ML estimates for real and hypothetical materials.

Task: estimate the ML-HSE06 on a learned potential's paths result for V_Al migration in Al4CaB2C9 (No. 167) (ion charge: 3, path: the easiest).
Answer: diffusion barrier 1.30 eV

Q: What does ML-r²SCAN+rVV10 give for TiAg2BaTeS3 (No. 1)?
A: The average electron effective mass is 1.58 m_e.